# A fitted model's guesses for possibly hypothetical materials (not calculations)

Sc6TeO12 (R-3) | ML-DFT (r2SCAN) | effective electron mass in the c direction: 3.1 m₀
Sm2MgO4 (#139) | ML-DFT (r2SCAN) | shear-wave speed cs: 3.60 km/s
lithium niobate-type LiTaO3(10−10) covered by Cd(0001) | ML-r2SCAN+rVV10 (remark: this method failed a lab check) | metal–substrate work of adhesion Wa (not exceeding 2σ_metal): 0.426 J/m²
ordered Ca0.125Sr1.875CuO3 (#5) | ML-r2SCAN+U | maximum atomic magnetic moment μ_max: 0.59 μB
Y4GaNi6B6C3 (#1) | ML-DFT (r2SCAN) | bulk modulus divided by modulus of rigidity: 2.03
Ti2Mo4In3C3 (#15) | ML-DFT (r2SCAN) | lowest plasma frequency ωp: 1.79 eV
α-W(110)/RhTe(10-10) interface | ML-r2SCAN+rVV10 | contact potential difference V_CPD: 0.21 eV
Al3ScMg8 (R3m) | ML-DFT (r2SCAN) | volume-normalised absorption cross-section of a small spherical particle in water over 700–1350 nm: 2.54 μm²/μm³
CaZrRuGe2 (#119) | ML-DFT (r2SCAN) | volume-normalised absorption cross-section of a small spherical particle in water over 400–700 nm: 13.9 μm²/μm³
NbOF (#10) | ML-DFT (r2SCAN) | vibrational free energy at 1000 K: -221 meV per atom
BiRhSe3 (#160) | ML-r2SCAN+rVV10 | effective mass of electrons in the (001) plane: 0.41 m₀
Sc30Ti4V6S15O5 (#12) | ML-DFT (r2SCAN) | unscreened intraband plasma energy: 1.58 eV
HfTaCr (#69) | ML-DFT (r2SCAN) | ε2^inter(2 eV): 26.8
Ga2GeTe (#99), at T = 300 K | ML-r2SCAN+rVV10 | median phonon lifetime (heat-carrying modes): 38.8 ps
Sr3Co3Se4S2O24 (#2) | ML-r2SCAN+U | vibrational free energy at 200 K: 65.1 meV per atom
Zn3GaAg3Ge9Ir48 (#1) | ML-DFT (r2SCAN) | cell volume per atom: 14.6 Å^3/atom